At the ML-r²SCAN+rVV10 level, C24H18Cl2N2PdS2 (P-1) shows an electron effective mass of 9 m_e.